ML estimates (not first-principles results).

We ran ML-HSE06 hybrid DFT on LiCuO2 (space group Pmmm, #47) and found that its predicted band gap is 1.77 eV.
We ran ML-r2SCAN+rVV10 on CsYMnS3 (space group Cmcm, #63) (at 300 K) and found that its phonon thermal conductivity of the isotopically pure crystal is 2.31 W/(m K).
When Ge on Lu's site in Lu2Nb2HgGe4O17 (space group Pc) is calculated with ML-HSE06 hybrid DFT (remark: further charges may be stable), the (1+/0) level relative to the valence band maximum is 3.15 eV.
When Ga2GeSe2Br2 (space group R-3m, #166) is calculated with ML-r2SCAN+rVV10, the electron band mass is 0.270 m_0.
We ran ML-r2SCAN+rVV10 on amorphous B0.74N0.22H0.04 (ρ = 3.420 g/cm³) (remark: a learned potential made the glass) and found that its tensile modulus is 706 GPa.
When the Sb(01-15)/HfB2(10-11) interface is calculated with ML-r2SCAN+rVV10 (remark: this method failed a lab check), the work of separation is 1.41 J/m^2.
We ran ML-r2SCAN meta-GGA on amorphous SiO2-Ta2O5-HfO2 (19.8 mol% HfO2 and 9.9 mol% Ta2O5, balance SiO2) (remark: a learned potential made the glass) and found that its static dielectric constant is 6.76.
When Sc6PdMg5 (space group Cmmm, #65) is calculated with ML-r2SCAN meta-GGA, the enthalpy of formation is -0.18 eV per atom.
We ran ML-r2SCAN meta-GGA on Sr2Pt4In3 (001) (space group Cmce, #64) and found that its surface formation energy is 0.95 J/m^2.
We ran ML-r2SCAN meta-GGA on Tb2Pd2Al (100) (space group Cmmm, #65) and found that its surface formation energy is 1.37 J/m^2.
When Ba4NiRe2O12 (space group R-3m, #166) is calculated with ML-r2SCAN+U and HSE06, the high-frequency relative permittivity is 4.50.
When GaAs0.0625Sb0.9375/Al0.4375Ga0.5625As0.25Sb0.75 on GaAs(001) is calculated with ML-HSE06+SOC (remark: this method failed a lab check), the valence band offset (GaAs0.0625Sb0.9375 relative to Al0.4375Ga0.5625As0.25Sb0.75) is 0.37 eV.